Estimates for ideal, clean interfaces

Q: What does ML-r2SCAN+rVV10 give for orthorhombic HfSi2(021) on top of L12 ThRh3(110)?
A: The work of separation is 4.7 J/m².

Task: estimate the ML-r2SCAN+rVV10 result for orthorhombic Cu3Ge(100) on top of D8m V5Si3(101).
Answer: work of separation 3.3 J/m²